Properties predicted by machine learning for known or invented materials (not calculations):

ML-PBEsol run on (011)-oriented TiTa2B3 surface (Immm, orthorhombic) finished: WF = 3.8 eV